Values estimated by a neural network for materials that may not exist (not simulated directly)

| Formula | Theory | γ_int [J/m²] |
|---|---|---|
| Hf5Ga3 on c-BN(001) | ML-r²SCAN | 3.00 |